an ML model of a dielectric-dependent hybrid+SOC predicts that NaSbO3/NaTaO3 on Ba0.5Pb0.5ZrO3(001) (remark: this method failed a lab check) has a valence band offset of NaSbO₃ with respect to NaTaO₃ of -0.24 eV. an ML model of a dielectric-dependent hybrid+SOC gives the Ba₀.₅Sr₀.₅Zr₀.₂₅Hf₀.₇₅O₃/Ba₀.₅Sr₀.₅Hf₀.₂₅Ti₀.₇₅O₃ heterojunction (substrate: BaTiO₃(001)) (remark: this method failed a lab check) a valence band offset of Ba₀.₅Sr₀.₅Zr₀.₂₅Hf₀.₇₅O₃ with respect to Ba₀.₅Sr₀.₅Hf₀.₂₅Ti₀.₇₅O₃ of -0.55 eV. an ML model of a dielectric-dependent hybrid+SOC predicts that the Na₀.₅K₀.₅TaO₃/AgTaO₃ heterojunction (substrate: BaSnO₃(001)) (remark: this method failed a lab check) has a valence band offset of K₀.₅Na₀.₅TaO₃ with respect to AgTaO₃ of -0.39 eV. an ML model of a dielectric-dependent hybrid+SOC predicts that the LaIn₀.₂₅Sc₀.₇₅O₃/Bi₀.₅La₀.₅ScO₃ heterojunction (substrate: Ba₀.₅Sr₀.₅HfO₃(001)) (remark: this method failed a lab check) has a valence band offset of LaSc₀.₇₅In₀.₂₅O₃ with respect to La₀.₅Bi₀.₅ScO₃ of -0.67 eV. an ML model of a dielectric-dependent hybrid+SOC predicts that the β-AlGaO₃/β-In₂Te₃ heterojunction (substrate: β-Al₀.₅Ga₁.₅O₃(010)) (remark: this method failed a lab check) has a valence band offset of β-AlGaO₃ with respect to β-In₂Te₃ of -0.74 eV. an ML model of a dielectric-dependent hybrid+SOC predicts that the β-Ga₀.₇₅Al₁.₂₅O₃/β-Ga₁.₅Al₀.₅O₃ heterojunction (substrate: β-Ga₂O₃(−201)) (remark: this method failed a lab check) has a valence band offset of β-Al₁.₂₅Ga₀.₇₅O₃ with respect to β-Al₀.₅Ga₁.₅O₃ of -0.24 eV. an ML model of a dielectric-dependent hybrid+SOC predicts that Ca0.5Pb0.5Zr0.5Sn0.5O3/CaSnO3 on K0.5Ag0.5TaO3(001) (remark: this method failed a lab check) has a valence band offset of Ca₀.₅Pb₀.₅Zr₀.₅Sn₀.₅O₃ with respect to CaSnO₃ of 1.68 eV. an ML model of a dielectric-dependent hybrid+SOC predicts that La0.5Bi0.5Al0.5Lu0.5O3/Ba0.5Sr0.5Zr0.75Sn0.25O3 on KTaO3(001) (remark: this method failed a lab check) has a valence band offset of La₀.₅Bi₀.₅Al₀.₅Lu₀.₅O₃ with respect to Ba₀.₅Sr₀.₅Zr₀.₇₅Sn₀.₂₅O₃ of 1.28 eV.